{"formula": "CdSnSBr2", "sg": "Cmcm", "xc": "ML-r2SCAN+rVV10", "hole mass [m_e]": 1.34}
{"formula": "melt-quenched amorphous Mg15.2Si14.8Al10O59.9", "xc": "ML-HSE06 hybrid DFT", "remark": "a learned potential made the glass", "estimated gap with tail states [eV]": 5.31}
{"formula": "ordered Hg0.25Zn0.75Se", "sg": "#31", "case": "Bi_Se", "xc": "an ML model of the study of a defect (r2SCAN+rVV10, against HSE06's band edges)", "remark": "further charges may be stable", "defect's formation energy in mid-gap, under the growth that favours it [eV]": 2.53}
{"formula": "amorphous Sb11Si6S83", "xc": "ML-r2SCAN+D3", "remark": "a learned potential made the glass", "formation energy [eV/atom]": -0.10}
{"formula": "CeMgCN12", "sg": "#68", "xc": "ML-r2SCAN meta-GGA", "electronic permittivity by r2SCAN": 4.12}
{"formula": "La2Sc3Ni5", "sg": "#25", "xc": "ML-r2SCAN meta-GGA", "formation energy [eV/atom]": -0.34}
{"formula": "InAs0.0625Sb0.9375/In0.5625Ga0.4375Sb on In0.75Al0.25As(001)", "xc": "ML-HSE06 + SOC", "remark": "this method failed a lab check", "electron barrier from the first layer into the second [eV]": 0.18}
{"formula": "K24Cr7WO28", "sg": "#1", "xc": "ML-HSE06 hybrid DFT", "estimated band gap [eV]": 2.60}